Surrogate-model predictions for real and hypothetical materials

Compound; Space group; System; Functional; Remark; Donor level (+1/0) above E_v [eV]
orthorhombic Mg2ScPN4; Pmn21; nitrogen-site oxygen (ON); ML-r2SCAN with HSE06 band edges; further charges may be stable; 3.4
orthorhombic YZr2F11; Ibam; native yttrium interstitial (Y_i); ML-HSE; further charges may be stable; 7.4
tetragonal LaZnAsO; P4/nmm; oxygen-site fluorine (FO); ML-HSE; further charges may be stable; 1.3
orthorhombic YLuO3; Pnma; native oxygen interstitial (O_i); ML-HSE; further charges may be stable; 0.4